Machine-learning estimates, not calculations

Within estimated HSE06, the nearest-neighbour pair of C at a site normally held by O and substitutional Nb on the Si site in α-quartz SiO2 is found to have a binding energy (positive if they attract) (Fermi level at the conduction band's bottom) of -0.28 eV. A vacancy of N next to interstitial vanadium (V, which isn't a vacancy) in wurtzite GaN (P63mc) was studied in estimated hybrid DFT (HSE06), where its complex binding energy (> 0 is attractive) for (V(N)–vanadium(i))^•• from V(N)^• + vanadium(i)^• equals 1.19 eV. Within estimated HSE06, an In_Al substitution next to Mg on the Al site in α-Al2O3 is found to have a binding energy (positive if they attract) (In_Al(0) + Mg_Al(0) → In_Al–Mg_Al(0)) of 0.16 eV. Within ML-estimated HSE06, Sc occupying one Hf site and a single As atom replacing O on neighbouring sites in monoclinic HfO2 (remark: shallow levels aren't counted) is found to have a transition level above valence band (+2/+1) of 2.46 eV. A Pt atom occupying a Si site beside a Nb_Si substitution in 4H-SiC was studied in ML-estimated HSE06 (remark: shallow levels aren't counted), where its transition level above valence band (+1/0) equals 0.94 eV. A complex of a Ni atom occupying a W site and substitutional P on the Se sublattice in 2H-WSe2 (P63/mmc) was studied in ML-HSE06, where its binding energy (positive if they attract) (between neutral defects) equals 0.32 eV. Within ML-estimated HSE06, the Zr_In substitutional defect and the Se_O substitutional defect side by side in cubic In2O3 (remark: shallow levels aren't counted) is found to have a (+7/+5) level measured from the valence band maximum of 0.35 eV. Zn on the Hf sublattice as a nearest neighbour of Ag substituting for Hf in hafnon (HfSiO4) was studied in ML-estimated HSE06, where its binding energy at E_F = the conduction band's bottom equals -1.59 eV. Within surrogate HSE06, the Na_Zn-S_O complex in InGaZnO4 (P2/m) (an ordered alloy) is found to have a binding energy (positive if they attract) (between neutral defects) of 1.1 eV. Ge_int [+1] in zinc-blende ZnTe was studied in surrogate r2SCAN, where its hopping barrier for long-range diffusion equals 0.59 eV. O on C's site next to interstitial Mn in diamond was studied in surrogate HSE06, where its complex binding energy with E_F at mid-gap equals 4.29 eV. Within ML-estimated HSE06, the Zn_La-Fe_i complex in rhombohedral LaAlO3 (R-3c) is found to have a fixed-charge binding energy (q = -3) of 1.11 eV. Ca on Al's site next to Sc on Al's site in wurtzite AlN (P63mc) was studied in surrogate HSE06 (remark: shallow levels aren't counted), where its transition level below conduction band (+1/0) equals 5.09 eV. Within estimated HSE06, the Zr_Mo-N_i complex in 2H-MoS2 (P63/mmc) is found to have a binding energy with the Fermi level at the conduction band's bottom of -0.11 eV. Within surrogate r2SCAN, Mo on In moving with a neighbouring V_In carrying total charge -2 in zinc-blende InP is found to have a migration barrier of 1.99 eV. Within ML-estimated HSE06, the +3 state of interstitially diffusing Mn in Sc2O3 (Ia-3) (bixbyite) is found to have an energy barrier for diffusion (excluding formation) of 1.29 eV. Within ML-predicted HSE06, an Al_B substitution next to Nb replacing a B atom in hexagonal BN (remark: shallow levels aren't counted) is found to have a thermodynamic charge transition level (0/-1) from the valence band of 4.65 eV. Within ML-HSE06, the Ga_Hf substitutional defect and Be substituting for Hf side by side in HfZrO4 (Pc) (an ordered alloy) is found to have a binding energy, neutral complex from neutral partners of 1.24 eV. C on Zn's site next to Ga on Zn's site in B4 ZnO was studied in ML-predicted HSE06, where its energy gain upon C_Zn(0) + Ga_Zn(+1) → C_Zn–Ga_Zn(+1) equals 0.28 eV. Within ML-HSE06, P on N's site next to Sr on Si's site in beta-Si3N4 (P63/m) is found to have a binding energy (positive if they attract) (Fermi level at the conduction band's bottom) of -0.78 eV. Interstitial Na and Zn substituting for Si side by side in diamond cubic Si (Fd-3m) was studied in ML-HSE06, where its binding energy of the -1 complex equals 1.12 eV. A complex of germanium at a gallium site and a gallium vacancy in zinc-blende GaSb was studied in ML-predicted HSE06, where its complex binding energy with E_F at mid-gap equals 0.69 eV. The In-on-Ga substitution and interstitial Be side by side in β-Ga2O3 was studied in ML-estimated HSE06, where its charge-neutral pair binding energy equals 0.19 eV. The 1NN complex of Cu at a site normally held by Ga with the Sc-on-Ga substitution in zinc-blende GaAs was studied in ML-HSE06, where its binding energy of the complex formed via Cu_Ga(-1) + Sc_Ga(0) → Cu_Ga–Sc_Ga(-1) equals 0.05 eV.